Estimates, from a fitted model

# ML-estimated coefficient of thermal conductivity [W/(m K)]; ML-estimated tensile modulus [GPa]
Mn3Ge2Te6 = 1.60 36
Fe0.16Mn0.84S = 2.22 66
NbCu3Se0.08S3.92 = 3.80 62
RbDy2BrCl6 = 0.72 26
NbAl1.6Zn1.4 (Pm-3m) = 37.2 220
Cd0.82Mn0.18Te = 1.75 36
RbMg3P3O11 = 2.17 110
EuMnSb = 2.33 70